Machine-learning estimates, not calculations

## β-Mo2N(100)/orthorhombic LaAsTe(001) stack
ML-predicted r2SCAN+rVV10 results
remark: this method failed a lab check: work of separation
ideal work of separation: 1.85 J/m^2

## I4/m Ba2CaWO6(001) on Pbca PdSe2(001)
ML-predicted r2SCAN+rVV10 results
ideal work of separation: 0.66 J/m^2

## fcc Cu(111)/cubic ScPt3(100) stack
ML-predicted r2SCAN+rVV10 results
ideal work of separation: 3.66 J/m^2

## Cmcm ScSi(010) on Fm-3m ZrO2(110)
ML-predicted r2SCAN+rVV10 results
remark: this method failed a lab check: work of separation
ideal work of separation: 2.19 J/m^2

## cubic ScAl3(110)/rhombohedral KLaTe2(10-14) stack
ML-predicted r2SCAN+rVV10 results
remark: this method failed a lab check: work of separation
ideal work of separation: 0.69 J/m^2

## film of Tl(0001) on Li3PO4(010)
ML-predicted r2SCAN+rVV10 results
remark: this method failed a lab check: a work of adhesion's change between two substrates
ideal work of separation: 0.36 J/m^2

## cubic Nb3Sn(110)/orthorhombic ScSi(010) stack
ML-predicted r2SCAN+rVV10 results
ideal work of separation: 2.84 J/m^2

## P-3m1 La2O2S(01-11) on Pnnm CaBr2(110)
ML-predicted r2SCAN+rVV10 results
ideal work of separation: 0.39 J/m^2